* cubic Ba₂MgWO₆(110)/monoclinic InTaO₄(110): ML-r2SCAN+rVV10 (remark: this method failed a lab check) work of separation per unit area 1.46 J m-2